{"compound": "amorphous Y–Si–O–N (23.9 at.% Y, 14 at.% Si, 58.3 at.% O and 3.7 at.% N)", "method": "ML-DFT (r2SCAN)", "remark": "a learned potential made the glass", "predicted E_g (with band tails) [eV]": 4.01}